Estimated by a model fitted to DFT

## YFeO$_3$(110) covered by CoSn$_2$(110)
ML-predicted r²SCAN+rVV10 results
remark: this method failed a lab check: work of separation
interface separation energy: 1.33 J/m2

## TiTe$_2$(0001) covered by Hf$_3$Al$_3$C$_5$(0001)
ML-predicted r²SCAN+rVV10 results
interface separation energy: 1.56 J/m2